# ML estimates for known or invented materials (not calculations)

[ML-r2SCAN] Ti4InN2 (Cmcm, No. 63): ΔE_f = -1.23 eV per atom
[ML-r2SCAN+rVV10] C24H24CoPt6O4 (P-1): hole effective mass m_p* = 7.6 m_0
[ML-r2SCAN] Ba4Mg (I4/mmm): plasma energy = 1.92 eV
[ML-r2SCAN] film of crystalline Hf3WC4 on ZrO2, interfacial oxygen 7 nm⁻² (remark: a learned potential made the glass): unrelaxed work of separation = 3.24 J/m2
[ML-r2SCAN] ZrP2O7 (R32, No. 155): hole effective mass m_p* = 4.5 m_0
[ML-r2SCAN] Tb3Y7AgPt18 (P2, No. 3): bulk modulus K = 147 GPa
[ML-r2SCAN] CaO (Fm-3m, No. 225), (210) slab, from the bulk band edges: valence band maximum below the vacuum level = 4.38 eV
[ML-HSE06 with spin–orbit coupling] InxGa1−xAs (x = 0.6875)–AlAs1−xSbx (x = 0.875) heterointerface grown on InP(001) (remark: this method failed a lab check): valence-band offset (In0.6875Ga0.3125As minus AlAs0.125Sb0.875) = -0.31 eV